formula	symmetry	case	theory	remark	result
F3 Ga4 Ge2 H1 O9	Pc	-	ML-r2SCAN	-	estimated band gap Eg 3.57 eV
In1 Y2	P63/mmc	neutral In monovacancy (VIn), indium chemical potential at its upper limit	ML-r2SCAN	-	formation energy E_f 2.85 eV
lanthanum fluorosulfide (101)/strontium sulfide (100) interface	-	-	ML-r2SCAN+rVV10 with HSE06 band edges	-	valence band offset Ev(LaSF) − Ev(SrS) -0.22 eV
amorphous hafnium lutetium aluminum tantalum oxide (Lu/(Hf+Lu+Al+Ta) = 0.16, Al/(Hf+Lu+Al+Ta) = 0.08, Ta/(Hf+Lu+Al+Ta) = 0.08)	-	-	ML-r2SCAN+rVV10	a learned potential made the glass	tensile modulus 141 GPa
amorphous zirconium aluminum titanium oxide (Al/(Zr+Al+Ti) = 0.17, Ti/(Zr+Al+Ti) = 0.1)	-	-	ML-r2SCAN	a learned potential made the glass	static relative permittivity 21.6
Na5Ca6La3Sn2Bi7	R3m	-	ML-r2SCAN+rVV10	-	free-carrier plasma frequency 1.26 eV
R3m BaTiO3(11-20) on I4/mmm Na4OI2(001)	-	-	ML-r2SCAN+rVV10 with HSE06 band edges	-	valence band offset Ev(BaTiO3) − Ev(Na4OI2) -1.89 eV
lithium bromide (100) grown on cubic boron nitride (110)	-	-	ML-r2SCAN+rVV10	this method failed a lab check	work of separation (WoS) 0.30 J m-2
tantalum carbide (100) contact to tin disulfide monolayer	-	-	ML-r2SCAN+rVV10	-	unrelaxed work of adhesion 1.32 J m-2
Zn4Hg8Te8SO3	P3m1	-	ML-HSE06	-	estimated band gap Eg 0.03 eV
Sc3Ni5	Cmmm	(110) surface	ML-r2SCAN	-	Ead of N using r²SCAN -1.72 eV
Ba2 Te6 Tl3 U1	C2/m	N interstitial (N_i), in the growth regime where the defect forms most readily	ML-r2SCAN+rVV10 with HSE06 band edges	further charges may be stable	formation energy (EF = Eg/2) 2.64 eV
O2 Sr1 Zn1	P3121	-	ML-HSE06	-	static dielectric constant κ 13.1
amorphous Co-Ga (22 at.% Ga, balance Co)	-	-	ML-r2SCAN	a learned potential made the glass; the modulus is about 15% above a fully relaxed glass's	tensile modulus 139 GPa
GaAs0.625P0.125Sb0.25–Al0.3125Ga0.6875Sb heterointerface grown on InP(001)	-	-	ML-HSE06+SOC	this method failed a lab check	valence band offset Ev(GaAs0.625P0.125Sb0.25) − Ev(Al0.3125Ga0.6875Sb) -0.39 eV
Sr6ZrO8	Fm-3m	Nb on Zr's site	ML-HSE06	further charges may be stable	(+1/0) level relative to the valence band maximum 4.39 eV